BaZn2Ga2 [P4/nmm], (001) surface
functional: ML-r²SCAN
workfunction: 1.98 eV

(101) La2Au surface [Pnma, No. 62]
functional: ML-GGA-PBEsol
workfunction: 2.90 eV

(001) Tm2Ru surface [P4212, No. 90]
functional: ML-r2SCAN+rVV10
workfunction: 3.07 eV

Ti3Rh4Sn [Pmma], (100) surface
functional: ML-r²SCAN
workfunction: 4.32 eV

(110) La2Pt4SnSi3 surface [P-4m2, No. 115]
functional: ML-r²SCAN
workfunction: 3.79 eV

(411) AlIr8 surface [I4/mmm, No. 139]
functional: ML-r²SCAN
workfunction: 5.18 eV

(105) Sc2SnTe surface [I41/amd, No. 141]
functional: ML-r2SCAN+rVV10
workfunction: 4.08 eV

Ta28SiRh3 [P21/c], (110) surface
functional: ML-r²SCAN
workfunction: 4.08 eV

(10-10) Ac2LaO surface [P63/mmc, No. 194]
functional: ML-r2SCAN+rVV10
workfunction: 2.84 eV

(211) Hf5TaBe4Mo2C10 surface [P2/m, No. 10]
functional: ML-r²SCAN
workfunction: 3.70 eV

(001) Be21Hg7S4 surface [I-4m2, No. 119]
functional: ML-r²SCAN
workfunction: 4.38 eV

(001) Sr2ZnOsO6 surface [C2/m, No. 12]
functional: ML-r²SCAN
workfunction: 3.63 eV